Neural-network predictions for real and hypothetical materials:

Within ML-r²SCAN with HSE06 band edges, interstitial O in Sr2PbO4 in Pbam (remark: further charges may be stable) is found to have a trap level Et − Ev (0/+1) of 0.97 eV.
Within ML-DFT (r2SCAN), Cd2Be9Se9 in P3m1, no. 156 (temperature: 300) is found to have a direction-averaged phonon thermal conductivity of the isotopically pure crystal at 300 K from the Boltzmann transport equation with r2SCAN of 15.9 W/(m K).
A Zr substitutional on La in La2GaN3 in C2/c, no. 15 was studied in ML-r²SCAN with HSE06 band edges (remark: further charges may be stable), where its trap level Et − Ev (0/+1) equals 2.51 eV.
monolayer h-BN supported on RuAl(110) was studied in ML-r²SCAN+rVV10, where its unrelaxed W_sep equals 0.40 J/m2.
The (100) surface plane of PbHg2Se2 in P-43m, no. 215 was studied in ML-r²SCAN+rVV10, where its vacuum work function equals 4.48 eV.
CoGaAs in F-43m was studied in ML-DFT (r2SCAN), where its resistivity ρ at 300 K equals 22.5 uOhm cm.
The (001) surface of YPd6Au6 in Immm was studied in ML-DFT (r2SCAN), where its vacuum work function equals 5.02 eV.
Within ML-r²SCAN with HSE06 band edges, an Er substitutional on Ba in BaF2 (barium fluoride) in Pnma, no. 62 (remark: further charges may be stable; 4f levels left out) is found to have a trap level Et − Ev (-1/0) of 8.60 eV.